Estimates for ideal, clean interfaces

Within surrogate r2SCAN+rVV10, Pd(111) on Ca-ended CaSnO3(010) (orthorhombic perovskite structure) (remark: this method failed a lab check: a work of adhesion's change between two substrates) is found to have an ideal work of separation (W_sep) of 1.18 J/m².
R32 Ni3S2(10-11) deposited on R-3m Ba2NF(0001) was studied in surrogate r2SCAN+rVV10 (remark: this method failed a lab check: work of separation), where its separation work equals 0.76 J/m².
I4/mmm Bi2O2Te(103) deposited on I-42d AgAlS2(101) was studied in surrogate r2SCAN+rVV10, where its separation work equals 0.8 J/m².
Within surrogate r2SCAN+rVV10, Pnma ZrGe(001) deposited on Cccm SrGa2Te4(110) (remark: this method failed a lab check: work of separation) is found to have a separation work of 1.17 J/m².
P-421c Pd4S(001) deposited on P21/c TaON(100) was studied in surrogate r2SCAN+rVV10 (remark: this method failed a lab check: work of separation), where its separation work equals 1.55 J/m².
Fm-3m Rh(111) deposited on Fm-3m LiI(100) was studied in surrogate r2SCAN+rVV10 (remark: this method failed a lab check: work of separation), where its separation work equals 0.8 J/m².
P4/nmm ZrSiS(001) deposited on Fddd BaAu2P4(001) was studied in surrogate r2SCAN+rVV10 (remark: this method failed a lab check: work of separation), where its separation work equals 0.46 J/m².
the tetragonal zirconia-type ZrO2(101)–Al3Sc(111) interface was studied in surrogate r2SCAN+rVV10 (remark: this method failed a lab check: a work of adhesion's change between two substrates), where its ideal work of separation (W_sep) equals 1.22 J/m².
F-43m AgI(110) deposited on P-4m2 InGaP2(100) [zincblende (110)] was studied in surrogate r2SCAN+rVV10, where its separation work equals 0.46 J/m².
Within surrogate r2SCAN+rVV10, Pm-3m ScAl3(100) deposited on P-3m1 La2O3(0001) (remark: this method failed a lab check: work of separation) is found to have a separation work of 1.28 J/m².
Within surrogate r2SCAN+rVV10, P63/mmc Tc(10-11) on Pnma GdAlO3(001) (remark: this method failed a lab check: work of separation) is found to have a separation work of 2.15 J/m².
Within surrogate r2SCAN+rVV10, Fm-3m Co(111) deposited on P21 HfZrO4(001) [ferroelectric hafnia (100)] (remark: this method failed a lab check: work of separation) is found to have a separation work of 1.52 J/m².
Pm-3m SrZrO3(100) deposited on P-42m AgIn5Se8(001) was studied in surrogate r2SCAN+rVV10, where its separation work equals 0.67 J/m².
P-3m1 Er2O2Se(0001) deposited on Pnnm Bi2O2S(110) was studied in surrogate r2SCAN+rVV10, where its separation work equals 0.57 J/m².
Within surrogate r2SCAN+rVV10, F-43m BeS(110) deposited on Fm-3m HfO2(110) is found to have a separation work of 1.86 J/m².
Fm-3m Rh(110) deposited on R-3 CaSnF6(11-20) was studied in surrogate r2SCAN+rVV10 (remark: this method failed a lab check: work of separation), where its separation work equals 0.7 J/m².
Within surrogate r2SCAN+rVV10, P-3m1 NiTe2(0001) deposited on Fm-3m Pb(111) is found to have a separation work of 0.79 J/m².
Within surrogate r2SCAN+rVV10, Fm-3m KCl(100) on R-3m Ca2PI(10-14) is found to have a separation work of 0.57 J/m².
Within surrogate r2SCAN+rVV10, the diamond-type C(110)–La(111) interface (remark: this method failed its lab check) is found to have an ideal work of separation (W_sep) of 3.91 J/m².
Within surrogate r2SCAN+rVV10, Pm-3n Nb3Pt(100) deposited on Fm-3m Ag(111) is found to have a separation work of 2.84 J/m².
Within surrogate r2SCAN+rVV10, Fd-3m LuRh2(100) on I-4 ZnGa2S4(100) (remark: this method failed a lab check: work of separation) is found to have a separation work of 2.14 J/m².
Within surrogate r2SCAN+rVV10, Fm-3m ThP(100) deposited on Fm-3m NaI(100) (remark: this method failed a lab check: work of separation) is found to have a separation work of 0.36 J/m².
P21/c MoO2(100) deposited on P4/nmm LaCuOSe(100) was studied in surrogate r2SCAN+rVV10 (remark: this method failed a lab check: work of separation), where its separation work equals 1.08 J/m².
Within surrogate r2SCAN+rVV10, P63/mmc NiAs(10-11) deposited on Pm-3m NbO(100) is found to have a separation work of 3.37 J/m².